Estimates, from a fitted model

# ML-estimated formation enthalpy [eV/at.]; ML-estimated Debye temperature θ_D [K]
Fe0.97Co0.03N0.91: -0.20, 500
MnZr: -0.22, 330
Rh3LaBr9Cl3: -1.04, 150
TiBaSiO5: -3.32, 480
Ir0.49Cr0.51O2: -1.46, 520
Cs2NTaF6: -2.87, 160
LiCsCl2: -2.22, 200
Zn13Cs: -0.09, 300
Cu3Co2F12: -1.99, 350
titanium(IV) sulfite (Ti(SO3)2): -1.90, 320
W3Se5: -0.56, 220
Er2Rb3Br9: -2.15, 130
Al8Ag5: -0.06, 320
Cu3Ga: -0.13, 320
Ti4CrSi3: -0.73, 580
RhLuSe3: -1.19, 240
HfAl2.15Zn0.85: -0.44, 420
HoBrO: -3.29, 230
Pd3NdSe6IO16: -1.13, 230
OsIr2: -0.02, 440
TbCeTe3: -1.64, 190
KLaCs2I6: -1.76, 100
HHfN: -1.30, 460
K9O2: -0.64, 140
Pd2S5: -0.24, 250
Zn2N6: 0.43, 280
FePt2.85Au0.15: -0.19, 270
ErSrBr5: -2.25, 150
Cu2Cd: -0.03, 260
SrCu0.47Si3.53: -0.29, 420
SnBa2: -0.68, 140
PRh: -0.71, 410